Approximate values: calculated results with some random noise added.

The pair binding energy (isolated defects minus complex) for E<sub>F</sub> at midgap that approximate hybrid DFT (HSE06) assigns to the complex formed by Sn on the In site and Ge on the In site (Sn<sub>In</sub>–Ge<sub>In</sub>) in bixbyite In<sub>2</sub>O<sub>3</sub> is about 0.12 eV.
Method: approximate DFT (r2SCAN); property: pair binding energy (isolated defects minus complex) for C<sub>O</sub><sup>6+</sup> + V<sub>O</sub><sup>2+</sup> ⇌ (C<sub>O</sub>–V<sub>O</sub>)<sup>8+</sup>; structure: the complex formed by the O vacancy and C on the O site (V<sub>O</sub>–C<sub>O</sub>) in c-In<sub>2</sub>O<sub>3</sub> (remark: C_O–v_O(+8) may not be converged; the host may rearrange around C_O–v_O(+8); C_O(+6) may not be converged); value: about -2.8 eV.
The pair binding energy (isolated defects minus complex) for Mg<sub>In</sub><sup>-</sup> + F<sub>i</sub><sup>0</sup> ⇌ (Mg<sub>In</sub>–F<sub>i</sub>)<sup>-</sup> that approximate PBE0 assigns to the complex formed by F in an interstitial position and Mg on the In site (F<sub>i</sub>–Mg<sub>In</sub>) in cubic In<sub>2</sub>O<sub>3</sub> (remark: Mg_In–F_i can rearrange into a lower defect; F_i can rearrange into a lower defect) is about 0.48 eV.
Property: pair binding energy (isolated defects minus complex) for Na<sub>Zn</sub><sup>-</sup> + V<sub>Zn</sub><sup>0</sup> ⇌ (Na<sub>Zn</sub>–V<sub>Zn</sub>)<sup>-</sup>; system: the complex formed by the Zn vacancy and Na on the Zn site (V<sub>Zn</sub>–Na<sub>Zn</sub>) in cubic ZnS (remark: Na_Zn–v_Zn can rearrange into a lower defect); approximate DFT (r2SCAN) value: about 0.58 eV.
For the complex formed by Y on the Hf site and Y on the Hf site (Y<sub>Hf</sub>–Y<sub>Hf</sub>) in monoclinic ordered Hf<sub>0.5</sub>Zr<sub>0.5</sub>O<sub>2</sub> (Pc, monoclinic, ordered mixed crystal) (remark: the host may rearrange around Y_Hf–Y_Hf(+2); the host may rearrange around Y_Hf(+1)), the pair binding energy (isolated defects minus complex) for Y<sub>Hf</sub><sup>+</sup> + Y<sub>Hf</sub><sup>+</sup> ⇌ (Y<sub>Hf</sub>–Y<sub>Hf</sub>)<sup>2+</sup> expected from approximate hybrid DFT (HSE06) is -0.02 eV.
Approximate hybrid DFT (HSE06) puts the pair binding energy (isolated defects minus complex) for V<sub>S</sub><sup>2+</sup> + H<sub>i</sub><sup>+</sup> ⇌ (V<sub>S</sub>–H<sub>i</sub>)<sup>3+</sup> for a vacancy of S next to interstitial H in zinc-blende ZnS (F-43m) at about -1.0 eV.
Applied to N on P's site next to N on P's site in zinc-blende GaP (F-43m), approximate hybrid DFT (HSE06) gives the pair binding energy (isolated defects minus complex) for N<sub>P</sub><sup>0</sup> + N<sub>P</sub><sup>0</sup> ⇌ (N<sub>P</sub>–N<sub>P</sub>)<sup>0</sup> as 0.45 eV.
[approximate hybrid DFT (HSE06)] The pair binding energy (isolated defects minus complex) for Zn<sub>Ga</sub><sup>0</sup> + V<sub>In</sub><sup>0</sup> ⇌ (Zn<sub>Ga</sub>–V<sub>In</sub>)<sup>0</sup> for Zn on Ga's site next to a vacancy of In in InGaZnO4 (P2/m, an ordered alloy) (remark: Zn_Ga–v_In(0) can rearrange into a lower defect; the host may rearrange around Zn_Ga–v_In(0); Zn_Ga–v_In can rearrange into a lower defect; the host may rearrange around v_In(0)) is about 0.50 eV.
The short answer is that the approximate hybrid DFT (HSE06) pair binding energy (isolated defects minus complex) for Ba<sub>Hf</sub><sup>+</sup> + Si<sub>Hf</sub><sup>0</sup> ⇌ (Ba<sub>Hf</sub>–Si<sub>Hf</sub>)<sup>+</sup> for the complex formed by Si on the Hf site and Ba on the Hf site (Si<sub>Hf</sub>–Ba<sub>Hf</sub>) in baddeleyite-type HfO<sub>2</sub> (remark: the host may rearrange around Ba_Hf–Si_Hf(+1); a lower state of Ba_Hf–Si_Hf(+1) may be missing; the host may rearrange around Ba_Hf(+1); a lower state of Ba_Hf(+1) may be missing) is about 2.14 eV.
Result for the complex formed by Si on the B site and Si on the B site (Si<sub>B</sub>–Si<sub>B</sub>) in zinc-blende BN, approximate DFT (r2SCAN) level, pair binding energy (isolated defects minus complex) for Si<sub>B</sub><sup>+</sup> + Si<sub>B</sub><sup>+</sup> ⇌ (Si<sub>B</sub>–Si<sub>B</sub>)<sup>2+</sup>: -0.44 eV.
